Surrogate-model predictions

| Crystal | Symmetry | System | Functional | Remark | Result |
|---|---|---|---|---|---|
| baddeleyite (ZrO2) | - | Ni on Zr's site next to interstitial F | ML-predicted HSE06 | shallow levels aren't counted | thermodynamic charge transition level (+1/0) from the valence band 0.48 eV |
| zinc-blende GaAs | - | Ga_As-Co_i pair | ML-predicted HSE06 | shallow levels aren't counted | location of ε(0/-1) above the valence band edge 0.48 eV |
| monoclinic HfO2 | - | complex of a Be_i interstitial and a manganese atom at an interstitial site | estimated HSE06 | - | neutral complex dissociation energy 0.65 eV |
| HfSiO4 | I4_1/amd, tetragonal | vanadium interstitial migration, zircon-type, 5+ charge state | ML-estimated DFT (r2SCAN) | - | migration barrier 0.87 eV |